Estimated by a model fitted to DFT

Compound & Functional & Work per unit area to separate the interface into two free surfaces [J/m²] \\
\hline
Pm3̄m cobalt aluminide (110) on a P6₃/mmc ruthenium (0001) substrate & ML-estimated r²SCAN+rVV10 & 4.61 \\
Fm3̄m cobalt disilicide (110) on a P6₃/mmc Ta₃AlC₂ (0001) substrate & ML-estimated r²SCAN+rVV10 & 4.72 \\